{"compound": "Nd2ZnSb4", "space_group": "I-42m, #121", "system": "(1 0 1)-oriented surface", "method": "ML-r2SCAN+rVV10", "work function Φ [eV]": 4.38}
{"compound": "YMg4Pd", "space_group": "Pmma, #51", "system": "(1 0 1)-oriented surface", "method": "ML-r2SCAN", "work function Φ [eV]": 3.35}
{"compound": "W2MnTe2", "space_group": "P4/mbm, #127", "system": "(2 1 0)-oriented surface", "method": "ML-r2SCAN", "work function Φ [eV]": 4.25}
{"compound": "Hf4MoN4", "space_group": "I4/m, #87", "system": "(1 1 0)-oriented surface", "method": "ML-r2SCAN", "work function Φ [eV]": 2.75}
{"compound": "Y4N", "space_group": "Cmmm, #65", "system": "(0 1 0)-oriented surface", "method": "ML-r2SCAN", "work function Φ [eV]": 3.14}
{"compound": "IrZn2Sb", "space_group": "P21/c", "system": "(100) surface", "method": "ML-r2SCAN", "work function Φ [eV]": 4.46}
{"compound": "Ca5YGe3", "space_group": "Cm, #8", "system": "(0 1 0)-oriented surface", "method": "ML-r2SCAN", "work function Φ [eV]": 2.94}
{"compound": "ZrSn2", "space_group": "Fddd, #70", "system": "(0 1 0)-oriented surface", "method": "ML-r2SCAN+rVV10", "work function Φ [eV]": 4.21}
{"compound": "MgIrGa", "space_group": "Pnma, #62", "system": "(0 1 0)-oriented surface", "method": "ML-r2SCAN", "work function Φ [eV]": 4.13}
{"compound": "Pd2SrV", "space_group": "Fm-3m, #225", "system": "(1 1 0)-oriented surface", "method": "ML-r2SCAN", "work function Φ [eV]": 2.82}
{"compound": "Ni6Rh2Zn", "space_group": "C2/m, #12", "system": "(2 0 1)-oriented surface", "method": "ML-r2SCAN", "work function Φ [eV]": 4.70}
{"compound": "SrLaPd2Sb2", "space_group": "P63/mmc, #194", "system": "(10-11)-oriented surface", "method": "ML-r2SCAN+rVV10", "work function Φ [eV]": 3.60}
{"compound": "Ba3Mg4TlAu6", "space_group": "Cmmm, #65", "system": "(1 1 1)-oriented surface", "method": "ML-r2SCAN+rVV10", "work function Φ [eV]": 3.02}
{"compound": "W2NiC3", "space_group": "R3m, #160", "system": "(0001)-oriented surface", "method": "ML-r2SCAN", "work function Φ [eV]": 4.75}
{"compound": "Ba3O", "space_group": "Cmme", "system": "(113) surface", "method": "ML-r2SCAN+rVV10", "work function Φ [eV]": 2.35}
{"compound": "ordered CaSn0.5Ge0.5", "space_group": "Pmmm, #47", "system": "(1 1 0)-oriented surface", "method": "ML-r2SCAN", "work function Φ [eV]": 3.15}